Estimates from a network trained on simulations for materials that may not exist:

| Formula | Space group | Case | Functional | Result |
|---|---|---|---|---|
| tetragonal ytterbium orthovanadate (YbVO4) | No. 141 | (110) surface | ML-r2SCAN | ESS − EV (filled surface states) 0.211 eV |
| tetragonal La2SrO4 | No. 122 | - | ML-r2SCAN+rVV10 | stiffness coefficient c66 44.6 GPa |
| rhombohedral Ti2Zr3Pb5Se15 | No. 160 | - | ML-r2SCAN shifted to the HSE06 gap | index of refraction along c at a wavelength of 589 nm 3.90 |
| orthorhombic RhZnNi | No. 38 | - | ML-r2SCAN | spectral width of the indefinite-permittivity range 0.000 eV |